1. Sr2Mo3As3 (No. 187), (10-11) facet: ML-r2SCAN meta-GGA r2SCAN-calculated oxygen adsorption energy ΔE_O -1.64 eV
2. Ti3W4Cr (R-3m), (0001) surface: ML-RPBE RPBE ΔE_ads(*O) -2.35 eV
3. Ac2Ta8Ni2Rh3S18 (No. 111), (001) facet: ML-BEEF-vdW, on RPBE's structures BEEF-vdW adsorption energy of OOH 2.82 eV
4. PrCo3Ga2 (No. 191), (10-11) facet: an ML model of the study of adsorption in HSE06+D4 (starting from r²SCAN's structures) energy change on sulfur adsorption using the HSE06 hybrid functional with Grimme's D4 dispersion -2.64 eV
5. Y2TaRh4Ge3 (No. 115), (112) facet: an ML model of the study of adsorption in HSE06+D4 (starting from r²SCAN's structures) energy change on carbon adsorption using the HSE06 hybrid functional with Grimme's D4 dispersion 2.08 eV
6. Mn3Sb (No. 223), (211) facet: an ML model of the study of adsorption in HSE06 (starting from r²SCAN's structures) E_ads(S) from HSE06 -2.18 eV
7. PtCd4 (No. 229), (110) facet: ML-RPBE RPBE ΔE_ads(*H) -0.24 eV
8. K2WSe4 (Pnma), (001) surface: ML-r2SCAN meta-GGA r²SCAN adsorption energy of CO -0.29 eV
9. ZrMn4Sb4Y4 (No. 139), (100) facet: ML-RPBE RPBE ΔE_ads(*N) -1.73 eV
10. Th3Ga2 (No. 127), (001) facet: ML-RPBE RPBE ΔE_ads(*N) -2.54 eV
11. LaPdAuIn (No. 160), (11-26) facet: ML-r2SCAN meta-GGA r²SCAN adsorption energy of CO -1.24 eV
12. TiFeSi (No. 38), (010) facet: an ML model of the study of adsorption in HSE06+D4 (starting from r²SCAN's structures) CO adsorption energy (HSE06+D4) -2.53 eV